Output of a DFT surrogate for known or invented materials:

| formula | symmetry | theory | remark | result |
|---|---|---|---|---|
| Zr<sub>3</sub>TaIn<sub>2</sub>O<sub>2</sub> | P-62m | ML-r²SCAN | - | formation energy -1.42 eV per atom |
| TeF<sub>6</sub> | Im-3m | ML-HSE06 | - | predicted band gap 6.90 eV |
| Sc<sub>5</sub>Zn<sub>5</sub>Cu<sub>2</sub>Ir<sub>5</sub>Pt<sub>3</sub> | P-6 | ML-r²SCAN | - | phonon-limited resistivity at 300 K 30.3 μΩ cm |
| MoSSe monolayer (Se side down)/CoSi<sub>2</sub>(111) interface | - | ML-r2SCAN+rVV10 with HSE06 band edges | this method failed a lab check | electron barrier 1.41 eV |